Approximate values from a learned model for real and hypothetical materials (not first-principles results).

[ML-r2SCAN meta-GGA] tetragonal SrZn4 (I4/mmm, #139): imaginary part of the dielectric constant due to interband transitions at 5 eV = 4.12
[ML-r2SCAN meta-GGA] rhombohedral NbZn3 (R-3m, #166): imaginary part of the dielectric constant due to interband transitions at 5 eV = 12.1
[ML-r2SCAN meta-GGA] U2Cu3C2 (C2/m): imaginary part of the dielectric constant due to interband transitions at 5 eV = 9.0
[ML-r2SCAN meta-GGA] Zr2PdAu (Pmc21): imaginary part of the dielectric constant due to interband transitions at 5 eV = 9.5
[ML-r2SCAN meta-GGA] tetragonal V4MnZn (P4/mmm, #123): imaginary part of the dielectric constant due to interband transitions at 5 eV = 8.36
[ML-r2SCAN meta-GGA] tetragonal La4Hg (I4/m, #87): imaginary part of the dielectric constant due to interband transitions at 5 eV = 4.02
[ML-r2SCAN meta-GGA] monoclinic Sr2Ca4Mg3Au3 (P2/m, #10): imaginary part of the dielectric constant due to interband transitions at 5 eV = 3.54
[ML-r2SCAN meta-GGA] cubic YMgSnGa (F-43m, #216): imaginary part of the dielectric constant due to interband transitions at 5 eV = 6.21